Estimated by a model fitted to DFT

Crystal	Functional	Remark	Interface separation energy [J/m²]
YMg(100)/PdGa(100) stack	surrogate r2SCAN+rVV10	-	2.77
Fm-3m TiN(100) on Pm-3n Nb3Te(100)	surrogate r2SCAN+rVV10	-	1.96
Hf3AlN(001)/sodium fluoride (100) stack	surrogate r2SCAN+rVV10	this method failed a lab check: work of separation	0.82
zinc oxide (0001)A/NaRhO2(0001) stack	surrogate r2SCAN+rVV10	-	1.57